Estimates, from a fitted model

Each compound, then its ML-estimated fundamental gap [electron volts]
InSb0.27P0.73 | 0.9
InSb2Se3.99S0.01Br | 1.4
Yb2WO6 | 4.1
ZrY2S5 | 1.7
Cc Na2Si2CdSe6 | 2.7
P2_1/c AsO0.2Se0.8I | 1.7
Re0.27Bi0.73O2 | 2.1
Na2CdCuSi2Se7 | 2.2